Approximate values: calculated results with some random noise added.

Based on approximate r2SCAN with HSE06 band edges, the electron injection barrier for GaP (001) with a Nb$_{3}$Ga overlayer (remark: this method failed its lab check) is estimated at 1.12 eV.
As for a GaP/In$_{0.125}$Al$_{0.875}$P heterostructure grown on GaP(001), the valence band offset E$_{v}$(GaP) − E$_{v}$(In$_{0.125}$Al$_{0.875}$P) with approximate HSE06+SOC comes out at 0.45 eV.
Approximate r2SCAN upper limit of the migration energy for three-dimensional diffusion for Hf-vacancy-assisted migration of Hf-site La in polar orthorhombic HfO$_{2}$ (Pca2$_{1}$, net charge -5) (remark: The r2SCAN search in 96 sites also met a path whose top is at only about 2.7 eV): 4.8 eV.
The approximate r2SCAN with HSE06 band edges number for the hole injection barrier of 3C-SiC (001) with a V$_{3}$Si overlayer (remark: this method failed its lab check) is about 2.18 eV.
At the approximate r2SCAN+rVV10 level, the interfacial work of separation for Fm-3m AgCl(110) on P42/mnm FeF2(110) is about 0.72 J m⁻².
Approximate HSE06 predicts the E$_{mig}$ for 3D diffusion for F-vacancy-assisted migration of F-site O in orthorhombic YF$_{3}$ (Pnma, net charge 0) to be 0.41 eV.
Evaluating the binding energy of the complex (neutral pair from neutral constituents, positive means attraction) for Al on Ga's site next to Sn on Ga's site in beta-Ga2O3 (C2/m) with approximate HSE06 gives 0.3 eV.
With exchange and correlation described by approximate HSE06, the trap level E$_{t}$ − E$_{v}$ (+3/+2) for the Si–vacancy complex (Si$_{N}$–V$_{N}$) in beta-Si$_{3}$N$_{4}$ (P6$_{3}$/m) is about -0.18 eV.
The approximate r2SCAN (Ansatz, unrelaxed) data give the segregation energy relative to the bulk for B for Si in plane 3 (site 1, with 2 Ge and 2 Si as neighbours) at a contact of amorphous Ti0.50(Si,Ge)0.50 on Si0.5Ge0.5, sample 16 as about 0.3 eV.
Note that the approximate r2SCAN relative energy ΔE at the substitutional As site in the third atomic layer of GaAs (main interface site taken as zero) for N in place of As or P at the interface of In0.5Ga0.5P on GaAs(001) (1.56×10¹⁴ per cm²) is about 0.3 eV.
